Learned estimates of DFT results for materials that may not exist.

According to ML-r2SCAN+rVV10, Pm-3m LaMg(110) on I4/mmm K2HgO2(001) (remark: this method failed a lab check) has a W_sep of 1.71 J m-2. At the ML-r2SCAN+rVV10 level, ZrS (001) [P4/nmm]/Sb2Se3 (100) [Pnma] (remark: this method failed a lab check) shows a W_sep of 0.45 J m-2. According to ML-r2SCAN and HSE06, Pb2Ga3AlSe8O24 (No. 2) has a static relative permittivity of 13.3. According to ML-hybrid DFT (HSE06), the (010) surface of Al2V3O6 (C2/m) (from the bulk band edges) has a VBM depth below vacuum of 3.06 eV. According to ML-RPBE, the (11-1) surface of Er2Al9Pd3 (C2/c) has a DFT-RPBE adsorption energy E_ads of O of -2.09 eV. According to ML-r2SCAN+rVV10 with HSE06 band edges, CuAu(101) on AlF3(11−20) (rhombohedral trifluoride structure) has a barrier height ΦBn of 1.93 eV. At the ML-DFT (r2SCAN) level, Nb6Zr4C5 (No. 12) shows an average linear thermal expansion coefficient at 300 K of 5.1 10⁻⁶/K. At the ML-hybrid DFT (HSE06) level, Au4Sn5Ca3Se6S6 (No. 14) shows an estimated band gap of 1.37 eV.